Estimates for ideal, clean interfaces

Pm-3m HfRu(111)/Fd-3m YRh2(111) junction by ML-r2SCAN+rVV10 → work of separation 3.6 J m-2
F-43m InSb(110) on I41/a HfGeO4(112) by ML-r2SCAN+rVV10 → work of separation 0.7 J m-2
F-43m CdTe(111)B on Imm2 SrSi6N8(010) by ML-r2SCAN+rVV10 → work of separation 0.7 J m-2
Al(111)/PbF2(111) stack by ML-r2SCAN+rVV10 (remark: this method failed a lab check: a work of adhesion's change between two substrates) → work of separation 0.9 J m-2
R-3m Bi(0001)/P-3m1 MgBr2(0001) junction by ML-r2SCAN+rVV10 (remark: this method failed a lab check: work of separation) → work of separation 0.2 J m-2
R-3m KErTe2(10-11)/Fm-3m SrS(100) junction by ML-r2SCAN+rVV10 → work of separation 0.3 J m-2
Fm-3m ScS(100) on Pcca BiGaO3(001) by ML-r2SCAN+rVV10 (remark: this method failed a lab check: work of separation) → work of separation 1.3 J m-2
Immm Ti3B4(001)/P6/mmm TaB2(0001) junction by ML-r2SCAN+rVV10 → work of separation 4.3 J m-2
P4_2/mnm TaO2(110)/Cmcm VB(010) junction by ML-r2SCAN+rVV10 → work of separation 3.6 J m-2
Cmcm TiSi2(001)/I4/mcm Mo2B(101) junction by ML-r2SCAN+rVV10 → work of separation 4 J m-2
Fd-3m ScNi2(110)/Cmce Ga(111) junction by ML-r2SCAN+rVV10 → work of separation 3.6 J m-2
Co(0001)/VB(101) stack by ML-r2SCAN+rVV10 (remark: this method has passed no lab check, and failed one on pairs that react) → work of separation 4.3 J m-2
Im-3m Ta(100) on R-3c Ni3C(10-14) by ML-r2SCAN+rVV10 → work of separation 5.3 J m-2
P63/mmc Hf(0001) on P63/mmc La(0001) by ML-r2SCAN+rVV10 → work of separation 2.5 J m-2
Cmmm Ta5B6(010)/P6_3/mmc Zr(0001) junction by ML-r2SCAN+rVV10 → work of separation 5.4 J m-2
I-42m Cu2CdSiTe4(001)/Pm-3m PbTiO3(100) junction by ML-r2SCAN+rVV10 → work of separation 0.6 J m-2
P63/mmc Nb2AlC(0001) on Im-3m Mo(110) by ML-r2SCAN+rVV10 → work of separation 5.3 J m-2
I4_1md TaP(101)/Pm-3m TlBr(110) junction by ML-r2SCAN+rVV10 (remark: this method failed a lab check: work of separation) → work of separation 0.8 J m-2
P6_222 NbGe2(0001)/F-43m SiC(110) junction by ML-r2SCAN+rVV10 (remark: this method failed a lab check: work of separation) → work of separation 3 J m-2
Fm-3m NaBr(110)/I-42m Cu2ZnSiTe4(001) junction by ML-r2SCAN+rVV10 → work of separation 0.4 J m-2
Cmcm NiB(010)/Pnna SnWO4(010) junction by ML-r2SCAN+rVV10 (remark: this method failed a lab check: work of separation) → work of separation 0.7 J m-2
Cmcm CaAg(010)/Pnma NiGe(101) junction by ML-r2SCAN+rVV10 → work of separation 2.1 J m-2
Pa-3 SrN2O6(100) on Pnma NaMgF3(101) by ML-r2SCAN+rVV10 → work of separation 0.7 J m-2
Fm-3m Co2MnSi(110)/F-43m LiZnN(110) junction by ML-r2SCAN+rVV10 (remark: this method failed a lab check: work of separation) → work of separation 2 J m-2